Estimates for ideal, clean interfaces

Compound, Method, Work of separation [J/m²]
Cu2GeTe3(101) on Ni2B(110), ML-estimated r²SCAN+rVV10, 2.91